Estimates from a network trained on simulations (not first-principles results)

[ML-HSE06 hybrid DFT] monoclinic ErO(OH) (remark: 4f levels left out): predicted energy gap = 5.69 eV
[ML-r2SCAN+rVV10 with HSE06 band edges] film of Rh(111) on orthorhombic perovskite-type LaInO3(010): n-SBH = 2.19 eV
[ML-HSE06 + SOC] Sn0.125Ge0.875/Ge0.75Si0.25 heterostructure, pseudomorphic on Si0.65625Ge0.34375(001) (remark: this method failed a lab check): conduction band step from Ge0.875Sn0.125 to Si0.25Ge0.75 = 0.02 eV
[ML-r2SCAN meta-GGA] RbCuF4 [P21/c]: predicted energy gap = 1.35 eV
[ML-r2SCAN+rVV10] amorphous Ge15S27Ga9Se49 (remark: a learned potential made the glass): formation energy per atom (E_form) = -0.21 eV/atom
[an ML model of the study of a defect (r2SCAN, against HSE06's band edges)] orthorhombic Ca3BiAs [Pmmn], Zn_Ca defect (remark: further charges may be stable): defect formation energy at mid-gap under the most favorable growth conditions = 1.12 eV
[ML-r2SCAN+rVV10] non-crystalline Te-Ta-O (cation ratio Te:Ta = 52:48) (remark: a learned potential made the glass): elastic modulus (E) = 65 GPa
[ML-r2SCAN+U] orthorhombic La3CoO7 [Cmcm]: bulk modulus B_0 = 126 GPa
[ML-r2SCAN+rVV10] film of Rh(001) on Ti-terminated 211 MAX-type Ti2AlN(0001) (remark: this method failed a lab check): reversible work per unit area to separate the interface into two free surfaces = 6.56 J/m^2
[ML-r2SCAN meta-GGA] tetragonal Hf2TiRu (001) [P4/mmm]: E_vac − E_F = 3.50 eV
[ML-r2SCAN+rVV10 with HSE06 band edges] film of InAs(110) [F-43m] on La2O2Te(103) [I4/mmm]: valence band step from La2O2Te to InAs = 0.29 eV
[ML-r2SCAN with HSE06 band edges] Al2SiO5 [Pnma], C on O's site (remark: further charges may be stable): ε(0/1-) − E_v = 3.74 eV
[ML-r2SCAN+rVV10] film of Re(0001) on FeB-type TiSi(001) (remark: this method failed a lab check): reversible work per unit area to separate the interface into two free surfaces = 4.14 J/m^2
[ML-DFT (PBEsol)] Na2MgAlGe2 [P-4m2]: modulus of rigidity = 19.3 GPa
[ML-r2SCAN with HSE06's shift] non-crystalline W22.4B4.9O69.1N3.6 (remark: a learned potential made the glass; this method failed a lab check): predicted optical band gap E_g from the Tauc plot = 3.83 eV
[ML-r2SCAN meta-GGA] tetragonal LiBS2 [I-42d]: m_e* = 0.42 m₀
[ML-HSE06 hybrid DFT] monoclinic Sb12AsP3S24 [Cc]: predicted energy gap = 2.13 eV
[an ML model of the study of a defect (r2SCAN, against HSE06's band edges)] cubic Mg3WO6 [Ia-3], Y_i defect (remark: further charges may be stable): defect formation energy at mid-gap under the most favorable growth conditions = 1.54 eV
[ML-r2SCAN+rVV10] rhombohedral Pd3In2Se2 [R-3m] (remark: without LO-TO splitting): highest optical phonon frequency at Γ = 233 cm^-1
[ML-r2SCAN+rVV10] orthorhombic Mg3CaTe4 [Cmmm]: effective mass of a hole (m*_h) = 0.59 m₀
[ML-HSE06 hybrid DFT] rhombohedral Ac4Be3O9 [R32]: predicted energy gap = 5.32 eV
[ML-r2SCAN meta-GGA] orthorhombic Y11Ir4Te9 (100) [Cmmm]: specific surface energy = 0.52 J/m^2
[ML-r2SCAN meta-GGA] orthorhombic VPt2 (110) [Immm]: specific surface energy = 2.04 J/m^2
[ML-r2SCAN meta-GGA] non-crystalline In-Zn-Te-O (cation ratio In:Zn:Te = 75:15:10) (remark: a learned potential made the glass): static dielectric constant = 16.2